Estimates, from a fitted model

ML-estimated heat of formation [eV/atom]
La₂OF₄ is -4.32
MoPd4 is -0.09
LuFO is -4.18
CdPbO₃ is -1.14
AgLaF₄ is -3.31
Co₂C₃ is 0.23
Sc₁₅S₂₂ is -2.20
ErOF is -4.23